Surrogate-model predictions for materials that may not exist (not calculations)

Task: estimate the ML-r²SCAN result for Cs$_2$PbF$_6$ (I4/mmm, no. 139).
Answer: cohesive energy of the solid 3.6 eV/atom